compound & symmetry & system & method & remark & result \\
\hline
HgGa4P4Se & No. 160 & at 300 K & ML-DFT (r2SCAN) & - & isotopically pure lattice thermal conductivity 5 W/(m K) \\
P4132 Mo3Al2C(100) on I41/amd Mg2NF(001) & - & - & ML-r2SCAN+rVV10 with HSE06 band edges & this method failed a lab check & electron barrier 1.2 eV \\
Na7TlCl8 & No. 123 & - & ML-r2SCAN+rVV10 & - & hole mass 0.7 m_e \\
SrBi2Ta2O9(100) contacted by Ir3Ge7(110) & - & - & ML-r2SCAN+rVV10 with HSE06 band edges & this method failed a lab check & electron barrier 0.7 eV \\